Estimates for ideal, clean interfaces

Crystal	Method	Remark	Work of separation W_sep [J m⁻²]
Hf(0001) on Y2Si2O7(110) (thortveitite structure)	ML-estimated r2SCAN+rVV10	this method failed a lab check: a work of adhesion's change between two substrates	1.62
Ba(110) in contact with SrO-ended SrTiO₃(001)	ML-estimated r2SCAN+rVV10	this method failed a lab check: a work of adhesion's change between two substrates	0.63
Fm-3m KH(100) on I41/a SrZnF4(001)	ML-estimated r2SCAN+rVV10	-	0.55
hexagonal Pt₂B(10-10) on a hexagonal ZrNi₃(10-10) substrate	ML-estimated r2SCAN+rVV10	-	4.24
cubic Ir(111) on a cubic LaSn₃(100) substrate	ML-estimated r2SCAN+rVV10	-	3.39
cubic Sc₃InN(110) on a pyrite-type PdSb₂(110) substrate	ML-estimated r2SCAN+rVV10	-	2.88
F-43m ZnTe(111)B on P-3m1 CaMg2As2(0001)	ML-estimated r2SCAN+rVV10	-	0.62
trigonal Ta₂C(01-11) on a L12 TmIn₃(100) substrate	ML-estimated r2SCAN+rVV10	-	2.67
orthorhombic Ca₂Ge(001) on a rhombohedral RbSmS₂(11-20) substrate	ML-estimated r2SCAN+rVV10	-	0.99
K(110) in contact with NbB(010)	ML-estimated r2SCAN+rVV10	this method has passed no lab check, and failed one on pairs that react	0.74
tetragonal NbP(101) on a tetragonal Nb₃Si₂(111) substrate	ML-estimated r2SCAN+rVV10	-	4.04
rhombohedral NiS(11-20) on a rhombohedral Y₂C(0001) substrate	ML-estimated r2SCAN+rVV10	-	3.41
hexagonal Co(0001) on a cubic CsH(110) substrate	ML-estimated r2SCAN+rVV10	this method failed a lab check: work of separation	1.13
trigonal HfS₂(0001) on a tetragonal Cs₂HgO₂(110) substrate	ML-estimated r2SCAN+rVV10	-	0.29
hexagonal AuSn(10-11) on a cubic RbCl(100) substrate	ML-estimated r2SCAN+rVV10	this method failed a lab check: work of separation	0.4
tetragonal CaMoO₄(001) on an orthorhombic perovskite NaMgF₃(101) substrate	ML-estimated r2SCAN+rVV10	-	1.22
tetragonal Mo₂B(001) on a pyrite CuS₂(110) substrate	ML-estimated r2SCAN+rVV10	-	4.14
wurtzite-derived Zn₂PN₃(100) on an orthorhombic AlInN₂(010) [wurtzite (10-10)] substrate	ML-estimated r2SCAN+rVV10	-	1.64
P4/mmm Sr2Nb5O9(001) on F-43m ZnTe(110)	ML-estimated r2SCAN+rVV10	this method failed a lab check: work of separation	0.7
rhombohedral Bi₄Se₃(0001) on a hexagonal NdGa₂(0001) substrate	ML-estimated r2SCAN+rVV10	-	2.38
Pnma HfSi(001) on I4/mmm Gd2BiO2(101)	ML-estimated r2SCAN+rVV10	-	1.93
tetragonal ZrSiS(001) on a kesterite-type Cu₂ZnSnS₄(100) substrate	ML-estimated r2SCAN+rVV10	this method failed a lab check: work of separation	0.32
rock-salt NbN(100) on an orthorhombic BaAg₂(121) substrate	ML-estimated r2SCAN+rVV10	-	1.18
L12 Ni₃Si(110) on a rhombohedral InF₃(01-12) substrate	ML-estimated r2SCAN+rVV10	this method failed a lab check: work of separation	1.42
NaCl-type KI(100) on a trigonal Ge₂As₂Te₅(0001) substrate	ML-estimated r2SCAN+rVV10	-	0.24
In(101) in contact with Cu₂O(111)	ML-estimated r2SCAN+rVV10	this method failed a lab check: a work of adhesion's change between two substrates	1.32
P63/mmc Ti3SiC2(0001) on I4/mcm Zr2Ni(110)	ML-estimated r2SCAN+rVV10	-	4.64
MgCu2-type YNi₂(100) on an orthorhombic Ni₃B(011) substrate	ML-estimated r2SCAN+rVV10	-	3.74
tetragonal YB₄(100) on a hexagonal Sc₅Si₃(0001) substrate	ML-estimated r2SCAN+rVV10	-	3.44
sulvanite-type Cu₃TaTe₄(110) on a cubic TiCoSb(100) substrate	ML-estimated r2SCAN+rVV10	-	1.15
Fm-3m Co(100) on Pnma BaBr2(100)	ML-estimated r2SCAN+rVV10	this method failed a lab check: work of separation	0.74
trirutile MgSb₂O₆(101) on an orthorhombic SrCaGe(100) substrate	ML-estimated r2SCAN+rVV10	-	1.78